Surrogate-model predictions

According to ML-estimated HSE06, a complex of an oxygen vacancy defect and zirconium substituting for silicon in zircon-type hafnium(IV) silicate has an E_bind (energy cost of separating the pair) for (Zr_Si–v_O)⁻² formed from Zr_Si⁰ + v_O⁻² of 1.61 eV.
At the surrogate HSE06 level, a complex of scandium substituting for silicon and rhenium substituting for silicon in alpha-quartz silicon(IV) oxide [P3_221, No. 154] shows an E_bind (energy cost of separating the pair) for n-type limit, E_F = E_c of -0.42 eV.
At the estimated HSE06 level, a complex of scandium substituting for gallium and calcium substituting for gallium in wurtzite gallium mononitride [P6_3mc, No. 186] (remark: shallow levels aren't counted) shows an acceptor level (0/-1) above E_v of 0.52 eV.
At the surrogate HSE06 level, B migration by the interstitial mechanism in GeO2 [P42/mnm] (rutile, charge -1) shows a migration barrier of 1.59 eV.